formula & method & remark & result \\
\hline
In$_{0.875}$Al$_{0.125}$As/Al$_{0.75}$Ga$_{0.25}$As$_{0.4375}$Sb$_{0.5625}$ heterojunction, coherently strained to (001)-oriented InP & ML-HSE06 + spin-orbit coupling & this method failed a lab check & conduction band discontinuity ΔE$_c$ (positive if higher in Al$_{0.75}$Ga$_{0.25}$As$_{0.4375}$Sb$_{0.5625}$) 1.01 eV \\
MgS$_{0.25}$Se$_{0.6875}$Te$_{0.0625}$/In$_{0.3125}$Al$_{0.625}$Ga$_{0.0625}$As heterojunction, coherently strained to (001)-oriented In$_{0.25}$Ga$_{0.75}$As & ML-HSE06 + spin-orbit coupling & this method failed a lab check & conduction band discontinuity ΔE$_c$ (positive if higher in In$_{0.3125}$Al$_{0.625}$Ga$_{0.0625}$As) -0.11 eV \\
In$_{0.0625}$Al$_{0.9375}$As/GaAs$_{0.5625}$P$_{0.4375}$ heterojunction, coherently strained to (001)-oriented GaAs & ML-HSE06 + spin-orbit coupling & this method failed a lab check & conduction band discontinuity ΔE$_c$ (positive if higher in GaAs$_{0.5625}$P$_{0.4375}$) 0.13 eV \\
Mo/Si$_{0.59375}$Ge$_{0.40625}$ heterojunction, coherently strained to (110)-oriented Ge & ML-HSE06 + spin-orbit coupling & this method failed a lab check & conduction band discontinuity ΔE$_c$ (positive if higher in Si$_{0.59375}$Ge$_{0.40625}$) -0.28 eV \\
In$_{0.9375}$Ga$_{0.0625}$As$_{0.3125}$P$_{0.6875}$/MgSe$_{0.75}$Te$_{0.25}$ heterojunction, coherently strained to (001)-oriented GaAs & ML-HSE06 + spin-orbit coupling & this method failed a lab check & conduction band discontinuity ΔE$_c$ (positive if higher in MgSe$_{0.75}$Te$_{0.25}$) 0.70 eV \\
InAs/In$_{0.25}$Al$_{0.25}$Ga$_{0.5}$As$_{0.0625}$P$_{0.9375}$ heterojunction, coherently strained to (001)-oriented In$_{0.25}$Ga$_{0.75}$As & ML-HSE06 + spin-orbit coupling & this method failed a lab check & conduction band discontinuity ΔE$_c$ (positive if higher in In$_{0.25}$Al$_{0.25}$Ga$_{0.5}$As$_{0.0625}$P$_{0.9375}$) 0.80 eV \\
In0.9375Al0.0625As0.9375Sb0.0625/GaSb on In0.75Al0.25As(001) & ML-HSE06 + spin-orbit coupling & this method failed a lab check & conduction band discontinuity ΔE$_c$ (positive if higher in GaSb) 0.94 eV \\
In$_{0.5}$Ga$_{0.5}$Sb/Al$_{0.1875}$Ga$_{0.8125}$Sb heterojunction, coherently strained to (001)-oriented InAs & ML-HSE06 + spin-orbit coupling & this method failed a lab check & conduction band discontinuity ΔE$_c$ (positive if higher in Al$_{0.1875}$Ga$_{0.8125}$Sb) 0.25 eV \\
In0.375Ga0.625As0.8125Sb0.1875/In0.125Al0.875As0.9375Sb0.0625 on InP(110) & ML-HSE06 + spin-orbit coupling & this method failed a lab check & conduction band discontinuity ΔE$_c$ (positive if higher in In$_{0.125}$Al$_{0.875}$As$_{0.9375}$Sb$_{0.0625}$) 0.73 eV \\
GaAs/GaAs0.875P0.125 on Al0.6875Ga0.3125As(001) & ML-HSE06 + spin-orbit coupling & this method failed a lab check & conduction band discontinuity ΔE$_c$ (positive if higher in GaAs$_{0.875}$P$_{0.125}$) 0.06 eV \\
Si$_{0.875}$Sn$_{0.125}$/Si$_{0.25}$Ge$_{0.75}$ heterojunction, coherently strained to (001)-oriented Si & ML-HSE06 + spin-orbit coupling & this method failed a lab check & conduction band discontinuity ΔE$_c$ (positive if higher in Si$_{0.25}$Ge$_{0.75}$) 0.31 eV \\
ZnS$_{0.3125}$Te$_{0.6875}$/Al$_{0.4375}$Ga$_{0.5625}$As heterojunction, coherently strained to (001)-oriented GaAs & ML-HSE06 + spin-orbit coupling & this method failed a lab check & conduction band discontinuity ΔE$_c$ (positive if higher in Al$_{0.4375}$Ga$_{0.5625}$As) 0.01 eV \\
In$_{0.75}$Ga$_{0.25}$P/Cd$_{0.875}$Mg$_{0.125}$S$_{0.8125}$Te$_{0.1875}$ heterojunction, coherently strained to (110)-oriented InP & ML-HSE06 + spin-orbit coupling & this method failed a lab check & conduction band discontinuity ΔE$_c$ (positive if higher in Cd$_{0.875}$Mg$_{0.125}$S$_{0.8125}$Te$_{0.1875}$) -0.03 eV \\
Hg0.1875Zn0.8125Se/Al0.875Ga0.125As0.9375Sb0.0625 on GaP(001) & ML-HSE06 + spin-orbit coupling & this method failed a lab check & conduction band discontinuity ΔE$_c$ (positive if higher in Al$_{0.875}$Ga$_{0.125}$As$_{0.9375}$Sb$_{0.0625}$) 0.12 eV \\
GaAs$_{0.875}$Sb$_{0.125}$/In$_{0.125}$Ga$_{0.875}$As$_{0.4375}$Sb$_{0.5625}$ heterojunction, coherently strained to (110)-oriented Hg$_{0.1875}$Cd$_{0.8125}$S & ML-HSE06 + spin-orbit coupling & this method failed a lab check & conduction band discontinuity ΔE$_c$ (positive if higher in In$_{0.125}$Ga$_{0.875}$As$_{0.4375}$Sb$_{0.5625}$) 0.38 eV \\
In0.5Ga0.5As0.8125P0.1875/In0.0625Al0.5625Ga0.375Sb on InAs0.875P0.125(001) & ML-HSE06 + spin-orbit coupling & this method failed a lab check & conduction band discontinuity ΔE$_c$ (positive if higher in In$_{0.0625}$Al$_{0.5625}$Ga$_{0.375}$Sb) 1.13 eV \\
GaAs/ZnS$_{0.5}$Se$_{0.5}$ heterojunction, coherently strained to (110)-oriented Ge & ML-HSE06 + spin-orbit coupling & this method failed a lab check & conduction band discontinuity ΔE$_c$ (positive if higher in ZnS$_{0.5}$Se$_{0.5}$) 0.01 eV \\
Zn0.1875Cd0.8125Se/GaSb on GaSb(001) & ML-HSE06 + spin-orbit coupling & this method failed a lab check & conduction band discontinuity ΔE$_c$ (positive if higher in GaSb) 0.57 eV \\
GaP/Al$_{0.9375}$Ga$_{0.0625}$As$_{0.75}$P$_{0.25}$ heterojunction, coherently strained to (110)-oriented GaAs & ML-HSE06 + spin-orbit coupling & this method failed a lab check & conduction band discontinuity ΔE$_c$ (positive if higher in Al$_{0.9375}$Ga$_{0.0625}$As$_{0.75}$P$_{0.25}$) -0.05 eV \\
In$_{0.8125}$Ga$_{0.1875}$P/GaAs heterojunction, coherently strained to (110)-oriented InP & ML-HSE06 + spin-orbit coupling & this method failed a lab check & conduction band discontinuity ΔE$_c$ (positive if higher in GaAs) -0.24 eV \\
MgS/Si heterojunction, coherently strained to (001)-oriented Ge & ML-HSE06 + spin-orbit coupling & this method failed a lab check & conduction band discontinuity ΔE$_c$ (positive if higher in Si) -0.90 eV \\
AlAs/GaAs0.625Sb0.375 on GaAs(110) & ML-HSE06 + spin-orbit coupling & this method failed a lab check & conduction band discontinuity ΔE$_c$ (positive if higher in GaAs$_{0.625}$Sb$_{0.375}$) 0.05 eV \\
MgSe/InP on InP(001) & ML-HSE06 + spin-orbit coupling & this method failed a lab check & conduction band discontinuity ΔE$_c$ (positive if higher in InP) -0.79 eV \\
AlP/Al$_{0.0625}$Ga$_{0.9375}$As heterojunction, coherently strained to (110)-oriented GaSb & ML-HSE06 + spin-orbit coupling & this method failed a lab check & conduction band discontinuity ΔE$_c$ (positive if higher in Al$_{0.0625}$Ga$_{0.9375}$As) -0.40 eV \\
Al$_{0.0625}$Ga$_{0.9375}$As$_{0.3125}$P$_{0.6875}$/In$_{0.5}$Ga$_{0.5}$P heterojunction, coherently strained to (001)-oriented GaAs & ML-HSE06 + spin-orbit coupling & this method failed a lab check & conduction band discontinuity ΔE$_c$ (positive if higher in In$_{0.5}$Ga$_{0.5}$P) 0.00 eV \\
Al0.3125Ga0.6875Sb/InAs0.25P0.75 on Ge(110) & ML-HSE06 + spin-orbit coupling & this method failed a lab check & conduction band discontinuity ΔE$_c$ (positive if higher in InAs$_{0.25}$P$_{0.75}$) -0.15 eV \\
Ge/AlAs$_{0.3125}$P$_{0.6875}$ heterojunction, coherently strained to (001)-oriented Si$_{0.375}$Ge$_{0.625}$ & ML-HSE06 + spin-orbit coupling & this method failed a lab check & conduction band discontinuity ΔE$_c$ (positive if higher in AlAs$_{0.3125}$P$_{0.6875}$) -0.41 eV \\
In$_{0.125}$Al$_{0.5625}$Ga$_{0.3125}$Sb/Al$_{0.1875}$Ga$_{0.8125}$P$_{0.5}$Sb$_{0.5}$ heterojunction, coherently strained to (001)-oriented GaSb & ML-HSE06 + spin-orbit coupling & this method failed a lab check & conduction band discontinuity ΔE$_c$ (positive if higher in Al$_{0.1875}$Ga$_{0.8125}$P$_{0.5}$Sb$_{0.5}$) -0.58 eV \\
GaAs$_{0.75}$P$_{0.25}$/GaAs$_{0.75}$Sb$_{0.25}$ heterojunction, coherently strained to (001)-oriented InP & ML-HSE06 + spin-orbit coupling & this method failed a lab check & conduction band discontinuity ΔE$_c$ (positive if higher in GaAs$_{0.75}$Sb$_{0.25}$) -0.07 eV \\
GaAs$_{0.375}$P$_{0.625}$/AlAs$_{0.5}$P$_{0.5}$ heterojunction, coherently strained to (001)-oriented GaAs & ML-HSE06 + spin-orbit coupling & this method failed a lab check & conduction band discontinuity ΔE$_c$ (positive if higher in AlAs$_{0.5}$P$_{0.5}$) -0.35 eV \\
InAs$_{0.875}$Sb$_{0.125}$/In$_{0.75}$Al$_{0.25}$As heterojunction, coherently strained to (001)-oriented ZnS$_{0.0625}$Te$_{0.9375}$ & ML-HSE06 + spin-orbit coupling & this method failed a lab check & conduction band discontinuity ΔE$_c$ (positive if higher in In$_{0.75}$Al$_{0.25}$As) 0.33 eV \\
In$_{0.25}$Al$_{0.75}$As/In$_{0.8125}$Al$_{0.1875}$As$_{0.625}$P$_{0.375}$ heterojunction, coherently strained to (001)-oriented InP & ML-HSE06 + spin-orbit coupling & this method failed a lab check & conduction band discontinuity ΔE$_c$ (positive if higher in In$_{0.8125}$Al$_{0.1875}$As$_{0.625}$P$_{0.375}$) -0.56 eV \\